ML-r²SCAN shifted to the HSE06 gap gives Cl3O3ScSr3 (Pnma) a Abbe number of 43.5.

ML-r²SCAN+U predicts that CaFe2O8Y (F222) has a log moment slope with log volume of 0.26.

ML-r2SCAN gives GaSbZr2 (P21/m) a resistivity times mean free path along best axis of 29.0 ×10⁻¹⁶ Ω m².

ML-r²SCAN+SOC predicts that AgGeInS4 (I-4) has a r2SCAN gap with the coupling of 1.97 eV.

ML-r2SCAN predicts that Hg2W2O7 (Fd-3m) has a cohesive energy with spin-orbit coupling of 4.93 eV/atom.

ML-r²SCAN+rVV10 predicts that Sb(0001) on V-terminated SrVO3(001) has a spacing of 2.82 Å.

ML-r2SCAN gives AgCa2Nb7Rh16Y14 (Cm) a highest plasma frequency of 2.73 eV.

ML-r²SCAN+rVV10 predicts that C8H24As6BiN2CsS12 (R-3) has a gap slope with pressure of -24 meV/GPa.

ML-r²SCAN+rVV10 gives MnNa12S8Sn (Fddd) a gap slope with pressure of 9 meV/GPa.

ML-r2SCAN gives AsDyO10PSc (P-1) an electron Frohlich coupling of 5.2.

ML-r²SCAN shifted to the HSE06 gap predicts that I2N4Pb3Te (Amm2) has a predicted onset above band gap of 0.348 eV.

ML-r²SCAN+rVV10 predicts that Co5W2 (R-3m) has a volume of 12.0 Å³/atom.

ML-r²SCAN+rVV10 predicts that La2AsS (P-3m1) has a permittivity at 633 nm (ε2) of 2.2.

ML-r2SCAN gives S8Sc3Y5 (R-3m) an elastic constant (C13) of 83 GPa.

ML-r2SCAN predicts that AsBi4Ni2Ta3Zr8 (P4/nmm) has a lead of parallel spins over the best other order of -1 meV per magnetic atom.

ML-r2SCAN predicts that La3Co2Ga2 (Immm) has a largest spin moment within a sphere of 1.48 μB.

ML-r²SCAN+U+rVV10 gives Cl8Cs4HI3V2 (I4/mmm) a hole mass (in the ab plane) of 3.04 m_e.

ML-r²SCAN+rVV10 with HSE06 band edges gives S on the Sb site in B2GaSb3 (Cc) (remark: further charges may be stable) a transition level below conduction band (0/-1) of 0.21 eV.

ML-r2SCAN gives IrPt3Ag2 (P-3m1) an elastic constant (C44) of 40.6 GPa.

ML-r2SCAN gives Bi2GeO7Pd2 (P42/m) (at 300 K) a heat capacity weighted anharmonic linewidth percent of frequency of 1.97.

ML-r²SCAN+rVV10 predicts that Al2Bi5Ni3 (C2/m) has a states at Fermi level of 0.346 per eV per atom.

ML-r2SCAN predicts that Ga2MoZr3 (Imm2) has an absorption of a small sphere in water (700 to 1350 nm) of 4.33 μm²/μm³.

ML-r2SCAN gives a neutral missing Tb atom in Gd7O12Tb (I212121) (Tb-rich) a unrelaxed formation energy of 15.9 eV.

ML-r²SCAN shifted to the HSE06 gap predicts that AlCuO5P (P21/c) has an onset of direct absorption at 10 per μm of 4.88 eV.